Surrogate-model predictions

With surrogate HSE06, we obtain for B on Ge's site next to Sb on Ge's site in diamond-cubic Ge (Fd-3m) a binding energy of the complex ((B_Ge–Sb_Ge)^{×} formed from B_Ge′ + Sb_Ge^{•}, energy released on pairing) of 0.34 eV.